{"formula": "ZnZrV2O8", "sg": "I-4m2, No. 119", "xc": "ML-r²SCAN", "(e_31,f²/ε)_max [GPa]": 0.4}